Machine-learning estimates, not calculations

Formula  System  Method  Migration barrier [eV]
3C-SiC  vacancy-assisted diffusion of substitutional La on Si sites, q=+1  estimated r2SCAN  6.19